Estimated by a model fitted to DFT

crystal; symmetry; case; functional; remark; result
zinc-blende ZnTe; -; complex of H at an interstitial site and Re substituting for Zn at nearest-neighbour separation; surrogate HSE06; -; charge-conserving binding energy for Re_Zn(+1) + H_i(+1) → Re_Zn–H_i(+2) -0.12 eV
Si2N2O; -; Ru(i)(0), orthorhombic; surrogate HSE06; -; migration enthalpy 0.83 eV
monoclinic Ga2O3; -; Li_Ga-Si_O pair; surrogate HSE06; -; stabilization energy of the pair in Li_Ga(-2) + Si_O(+4) → Li_Ga–Si_O(+2) 4.82 eV
α-Al2O3; -; single Be atom replacing Al adjacent to Fe substituting for Al; ML-HSE06; shallow levels aren't counted; ε(-1/-2) referenced to the valence band edge 4.77 eV
tetragonal SnO; -; N_O-N_O pair; ML-predicted HSE06; shallow levels aren't counted; ε(-1/-2) referenced to the valence band edge 0.41 eV
crystalline InGaZnO4, with Ga and Zn ordered in rows; -; Sr occupying one In site immediately neighbouring the K_In substitutional defect; ML-estimated HSE06; -; binding energy associated with K_In(-1) + Sr_In(-1) → K_In–Sr_In(-2) -0.11 eV
wurtzite GaN; -; Y at a site normally held by Ga adjacent to one F atom in an interstitial position; estimated HSE06; -; binding energy (positive if they attract) (Y_Ga(0) + F_i(0) → Y_Ga–F_i(0)) 0.71 eV
HfZrO4; Pc; complex of Ca substituting for Hf and P replacing a Zr atom, an ordered alloy; ML-estimated HSE06; shallow levels aren't counted; -1/-3 ionization level above the VBM 4.66 eV